Estimates, from a fitted model

Each compound, then its ML-estimated atomic volume [Å³ per atom]
Nb2SiTa = 16.77
C8HF6N2S3W = 14.61
Cs2W0.95Cl0.05 = 54.4
Ga2Se = 21.4
Na1.95Ag0.05O = 14.56
Cs2N6NbZnZr6 [Fm-3m] = 16.31
BiF4K = 16.07
Cu3Ga = 12.45